Q: What does ML-r²SCAN+rVV10 give for C₆H₁₀AgCl (P4₁, #76)?
A: The electron density of states mass is 2.28 m_e.

Q: What does ML-r²SCAN+rVV10 give for FrLiSnI₆ (P312, #149)?
A: The electron density of states mass is 1.02 m_e.

Task: estimate the ML-r²SCAN+rVV10 result for AlRhSe3 (R3m).
Answer: electron density of states mass 2.02 m_e

Task: estimate the ML-r2SCAN result for Rb₂CsEuH₆ (Fm-3m, #225).
Answer: electron density of states mass 2.54 m_e

Task: estimate the ML-r2SCAN result for Hf₆Si₂TeO₁₈ (P-1, #2).
Answer: electron density of states mass 4.8 m_e

Q: What does ML-r2SCAN give for Zn₂(AuO₃)(AuO₄) (P-1, #2)?
A: The electron density of states mass is 2.7 m_e.

Q: What does ML-r²SCAN+rVV10 give for Ho3ONSe2 (P21)?
A: The electron density of states mass is 2.48 m_e.

Task: estimate the ML-r²SCAN+U+rVV10 result for Na₂IBr₄ (Cmmm, #65).
Answer: electron density of states mass 4.8 m_e

Q: What does ML-r2SCAN give for Sc₂Mo₃O₁₂ (C2/c, #15)?
A: The electron density of states mass is 3.9 m_e.

Q: What does ML-r2SCAN give for Mg3ZrO5 (Cmcm)?
A: The electron density of states mass is 1.28 m_e.

Q: What does ML-r²SCAN+rVV10 give for C₂₆H₂₂Bi₂Br₆S₄ (P-1, #2)?
A: The electron density of states mass is 3.0 m_e.

Task: estimate the ML-r2SCAN result for Cu(HCrO4)2 (P21/c).
Answer: electron density of states mass 11.1 m_e